Estimates, from a fitted model

For each compound: ML-estimated hardness [GPa]; ML-estimated volume per atom [Å³]; ML-estimated thermal conductivity [W/(m K)]; ML-estimated thermal expansion coefficient [10⁻⁶/K]
intermetallic EuGa6 (Pm-3m) is 3.5 20.6 8.2 16.7
Bi2S2.7O0.3 is 1.3 24.3 0.80 15.5
intermetallic Zn0.98Cu1.02 is 1.4 12.78 193 20.0
intermetallic V2Pd5 (C2/m) is 3.6 14.22 26.1 12.5
AlTa2B2 (aluminum tantalum boride) (Cmmm) is 17 11.79 30.2 7.2
Co4GeC4 is 11 9.52 11.3 9.3
SiTa3S6 is 6.6 18.45 3.51 10.2
Mg2Zr4Ta2C3 is 7.2 16.62 20.1 6.7
Lu0.1Y0.9B6 is 25 9.81 40.7 6.0
Sc2B3 (scandium boride) is 18 11.11 60 8.0
SrZr6 is 2.0 25.4 11.8 8.2
intermetallic Re0.7Os0.3 (P6_3/mmc) is 7.3 14.40 49.5 5.5
Nd3Bi5O12 is 4.5 16.61 1.32 11.0
Al3Te5 (aluminum telluride) is 2.3 32.2 1.91 11.1
NdNbGeAs3 is 5.2 20.8 6.2 11.0
Eu0.94Tm0.06C10 (europium thulium carbide) (Im-3) is 21 10.05 29.9 7.3
Ti0.65Zr0.35B2 is 25 9.14 98 6.6
Pd5MgSe is 2.2 15.72 24.8 13.9
Zr3GeC2 (P6_3/mmc) is 4.1 15.05 27.4 7.5
Al3InTe (aluminum indium telluride) is 1.8 24.5 22.4 14.6
Ir3Mn (Pmmn) is 4.6 13.84 36.5 8.7
Ba8Cu8.11Ge37.89 is 4.0 22.1 13.3 15.7
intermetallic La0.0378Fe0.5922Co0.05Ni0.32 is 5.2 12.78 24.0 10.7
Sc2Ge2Rh4C is 7.9 14.32 4.29 10.0
Ca0.7La0.3Fe0.702Pd0.298As2 (I4/mmm) is 4.6 20.1 1.68 15.3
Ge0.08SSn0.92 (Pnma) is 0.79 24.4 1.04 14.7
P4Pd is 8 17.43 11.6 7.6
Y0.75N0.25H1.9 is 6.0 10.15 4.29 13.8
intermetallic Gd2ZnCrNi is 3.6 20.0 9.3 13.4
AgSe (silver selenide) is 0.50 22.7 2.35 18.4
intermetallic HfCo2Bi is 6.2 15.91 12.7 11.1
Sn2SN2 is 6.8 15.55 12.5 8.6